Neural-network predictions for possibly hypothetical materials (not first-principles results)

orthorhombic MnBe₇Po₂Te₆ (Immm)
functional: ML-r2SCAN+rVV10
remark: without LO-TO splitting
top zone-centre optical mode: 552 1/cm

Al(001) on YTaO₄(1̄11)
functional: ML-r2SCAN+rVV10 with HSE06 band edges
n-type Schottky barrier height: 1.17 eV